Estimates for ideal, clean interfaces

At the ML-estimated r²SCAN+rVV10 level, P6/mmm ZrB2(10-11) on Fm-3m Cu(110) shows an interface separation energy of 3.34 J m-2.
At the ML-estimated r²SCAN+rVV10 level, a cubic TaN(100)/Pd(100) stack shows an interface separation energy of 3.67 J m-2.
According to ML-estimated r²SCAN+rVV10, P63/mmc NiAs(10-10) on I222 Ag2BaSnSe4(001) (remark: this method failed a lab check: work of separation) has an interface separation energy of 0.46 J m-2.
At the ML-estimated r²SCAN+rVV10 level, a Na3P(0001)/Sr4As2O(101) stack shows an interface separation energy of 0.82 J m-2.